Estimates for ideal, clean interfaces

I4/mmm Pt2Si(112)/P-43m Cu3VSe4(110) by surrogate r2SCAN+rVV10 (remark: this method failed a lab check: work of separation) -> work of separation 1.23 J/m²